Machine-learning estimates, not calculations

surrogate r2SCAN+rVV10 predicts that Cr(100) [Im-3m] on a Sr3P2O8(01-12) [R-3m] substrate (remark: this method failed a lab check: work of separation) has an interfacial work of separation of 0.93 J m-2.